# Properties predicted by machine learning for possibly hypothetical materials

When a (100) slab of Mn1 Sb5 Zr10 in I422 is calculated with ML-DFT (r2SCAN), the work function Φ is 3.9 eV.
We ran ML-hybrid DFT (HSE06) on Na3Cr3TiO8 in R-3m and found that its predicted Eg is 4.1 eV.
When Ga(010) bonded to HfC(001) (rock salt type) is calculated with ML-r2SCAN+rVV10 (remark: this method failed a lab check), the reversible work per unit area to separate the interface into two free surfaces is 1.9 J m-2.
When the Fe–Ca exchange defect in Ca1 Fe1 Pt1 in Pnma (charge: 0) is calculated with ML-DFT (r2SCAN), the total energy change on exchanging the positions of two nearby atoms is 2.1 eV.
We ran ML-DFT (r2SCAN) on the CdTe(110)–PdCoO2 interface and found that its interface energy E_int is -1.0 J m-2.
When the (110) surface of TlGaAs2 in I-42d (from the bulk band edges) is calculated with ML-r2SCAN+rVV10, the ionisation energy is 4.8 eV.
When amorphous In46S38P16 is calculated with ML-r2SCAN+rVV10 (remark: a learned potential made the glass), the Young's modulus (Y) is 48 GPa.
We ran ML-DFT (r2SCAN) on a (110) slab of Al1 Co1 La1 in P4/nmm and found that its work function Φ is 3.1 eV.